Rough figures, taken from calculations and perturbed at random

approximate hybrid DFT (HSE06) run on wurtzite gallium(III) nitride (P63mc), F_{i}–v_{Ga} complex (remark: v_Ga–F_i(0) can rearrange into a lower defect; v_Ga–F_i can rearrange into a lower defect) finished: (1+/0) defect level above the top of the valence band = 1.11 eV
approximate hybrid DFT (HSE06) run on alpha-aluminium oxide (R-3c), Ti_{Al}–La_{Al} complex finished: (0/1-) defect level above the top of the valence band = 6.13 eV
approximate hybrid DFT (HSE06) run on m-hafnium dioxide, S_{O}–N_{O} complex (remark: N_O–S_O(+7) has rearranged away from the named sites; N_O–S_O(+7) may not be converged; N_O–S_O(+5) may not be converged; a level of N_O–S_O may be missing) finished: (7+/5+) defect level above the top of the valence band = 1.47 eV
approximate hybrid DFT (HSE06) run on 4H-carborundum (P63mc), P_{C}–Cl_{C} complex finished: (3+/2+) defect level above the top of the valence band = 1.65 eV